ML-HSE06 hybrid DFT gives the point defect I<sub>Se</sub> in Cd1 Cu2 S2 Se2 Si1 (No. 5) (remark: further charges may be stable) a donor level (0/+1) above E<sub>v</sub> of 1.8 eV.
ML-HSE06 hybrid DFT predicts that the point defect Al<sub>O</sub> in Al4 Ge3 O12 (No. 23) (remark: further charges may be stable) has a donor level (0/+1) above E<sub>v</sub> of 4.2 eV.
ML-HSE06 hybrid DFT gives the point defect Co<sub>Cu</sub> in Al1 Cu2 In1 S4 (No. 82) (remark: further charges may be stable) a donor level (0/+1) above E<sub>v</sub> of 1.3 eV.
ML-HSE06 hybrid DFT gives the point defect N<sub>Se</sub> in Ag1 Al1 Mg2 Se4 (No. 121) (remark: further charges may be stable) a donor level (0/+1) above E<sub>v</sub> of 0.2 eV.